Estimated by a model fitted to DFT

1. PrHg(111) on top of B13C2(0001): ML-estimated r2SCAN+rVV10 work of separation 3.56 J/m²
2. Ag(111) on top of MoO3(100): ML-estimated r2SCAN+rVV10 (remark: this method failed a lab check: a work of adhesion's change between two substrates) work of separation 0.78 J/m²
3. TaRu(111) on top of Ru5Si3(110): ML-estimated r2SCAN+rVV10 work of separation 5.38 J/m²
4. Mg2Sn(110) on top of NaErS2(10-14): ML-estimated r2SCAN+rVV10 work of separation 0.64 J/m²
5. P63/mmc Cr2AlC(0001) on P63mc CdSe(0001)A: ML-estimated r2SCAN+rVV10 (remark: this method failed a lab check: work of separation) work of separation 2.37 J/m²
6. CaNb2O4(100) on top of NiO(100): ML-estimated r2SCAN+rVV10 work of separation 1.19 J/m²
7. RbYS2(11-20) on top of Sb2Te3(0001): ML-estimated r2SCAN+rVV10 work of separation 0.33 J/m²
8. Fm-3m Rh(110) on Fdd2 Sr3P4(100): ML-estimated r2SCAN+rVV10 (remark: this method failed a lab check: work of separation) work of separation 3.63 J/m²